Machine-learning estimates for materials that may not exist (not calculations).

triclinic MgBaRb4Cl12 (P-1) by ML-r2SCAN and r2SCAN+rVV10 => optical index n 1.69
NaLi3Cr3WO14 (C2/m) by ML-HSE06, of the electrons alone, at long wavelengths => optical index n 1.80